NaMgBi₇Ge₆O₂₄ (P3) by ML-DFT-HSE06 → estimated band gap 4.41 eV
Li₅Sr₆Cu₅CaGe₄Si₂S₂₄ (P1) by ML-DFT-HSE06 → estimated band gap 3.05 eV